Estimates, from a fitted model

The ML-estimated Poisson's ratio of Si3As4 is of order 0.37.